Rough figures, taken from calculations and perturbed at random.

For the transition level ε(1+/0) measured from the VBM for a nitrogen–aluminum divacancy (V_N–V_Al) in wurtzite AlN, the approximate PBE0 value is about 1.8 eV.
For the transition level ε(1−/2−) measured from the VBM for the Ti-La pair (Ti_Hf–La_Hf) in HfZrO4 (hafnium zirconium oxide) (Pc, no. 7, an ordered alloy), the approximate DFT-r2SCAN value is 3.68 eV.
For the Sn-Ge pair (Sn_Ga–Ge_Ga) in wurtzite GaN (remark: at or just beyond a band edge in HSE06), the approximate DFT-HSE06 transition level ε(2+/0) measured from the VBM is about 3.19 eV.
If you need the transition level ε(0/1−) measured from the VBM for the H-vacancy pair (H_i–V_Al) in α-Al2O3 (R-3c, no. 167), approximate DFT-HSE06 gives 0.90 eV.
If approximate DFT-r2SCAN is used for the vacancy-F pair (V_Mg–F_O) in MgO (magnesium oxide) (Fm-3m, no. 225), the resulting transition level ε(0/1−) measured from the VBM is about 0.7 eV.
We consider the Zr-Mg pair (Zr_Hf–Mg_Hf) in ferroelectric orthorhombic HfO2, for which the approximate DFT-HSE06 transition level ε(0/2−) measured from the VBM is 1.38 eV.
Within the approximate PBE0 approximation, the transition level ε(0/2−) measured from the VBM for Ga on Mg's site next to Ga on Mg's site in MgO (Fm-3m) takes the value 6.00 eV.
For substitutional Li on the Al site in wurtzite AlN (P6_3mc, no. 186), the transition level ε(0/1−) measured from the VBM at the approximate DFT-HSE06 level of theory is about 1.12 eV.
The transition level ε(2+/0) measured from the VBM obtained with approximate PBE0 for the W-Sr pair (W_Hf–Sr_Hf) in monoclinic HfO2 (P2_1/c, no. 14) (remark: the host may rearrange around Sr_Hf–W_Hf(+2)) is 0.7 eV.
